Machine-learning estimates, not calculations

orthorhombic lanthanum scandate (001)/tetragonal copper indium sulfide (110) interface by ML-predicted r2SCAN+rVV10 → work of separation 1.12 J m⁻²